Formula	Space group	Case	Method	Surface energy γ [J/m2]
Y2Pd4Au3(001)	C2/m	-	ML-DFT-r2SCAN	1.2
NbNi(100)	I41md	-	ML-DFT-r2SCAN	2.5
FeCoH2(111)	P-4m2	-	ML-DFT-r2SCAN	1.2
Ca2Hf2Ga6Cu(100)	Iba2	-	ML-DFT-r2SCAN	1.2
Ti2Ta2Al(11-20)	R-3m	-	ML-DFT-r2SCAN	2.2
HfRhAs	Pnma	(100) surface	ML-DFT-r2SCAN	2.0
HgIn2GeAs4(110)	I-42m	-	ML-DFT-r2SCAN	0.5
CaCo7O8(10-10)	P-6m2	-	ML-DFT-r2SCAN	1.0
RhPt3Cu2	P-3m1	(11-20) surface	ML-DFT-r2SCAN	1.9
IrZn2Sb(10-1)	P21	-	ML-DFT-r2SCAN	0.8
AuOsSi3	I4mm	(112) surface	ML-DFT-PBEsol	1.3
LuIn	Pm-3m	(111) surface	ML-DFT-r2SCAN	1.1
LiYZn2S4	P-3m1	(01-14) surface	ML-r2SCAN+rVV10	0.6
LiNd3Sc3I3O8(100)	P21/c	-	ML-DFT-r2SCAN	0.2
Zr5Zn2Au3In3Sn2(010)	Imm2	-	ML-DFT-r2SCAN	1.5
BaYPdS3(100)	Cmcm	-	ML-DFT-r2SCAN	0.7